crystal	symmetry	theory	bulk modulus [GPa]
In5Bi3	I4/mcm, No. 140	ML-PBEsol	45.5
Mo3Fe2	P4/mmm, No. 123	ML-r2SCAN	208
Zr2CoAl4Si2	I4/mmm, No. 139	ML-r2SCAN	129
Sc4ZrInAl2	R-3m, No. 166	ML-r2SCAN	80
Ra2Al	C2/m	ML-r2SCAN	11.5
NbRu4Al3	I4/mmm	ML-r2SCAN	235
SnNi4Au	F-43m	ML-r2SCAN	181
La2TiInPd6	P4_1, No. 76	ML-r2SCAN	107
Fe7Al	I4/mmm, No. 139	ML-r2SCAN	164
Sc2NbTaC3H	R-3m	ML-r2SCAN	202
ScInSOF2	Pnma	ML-r2SCAN	102
MgIn14Se22	C2/m	ML-r2SCAN	47.3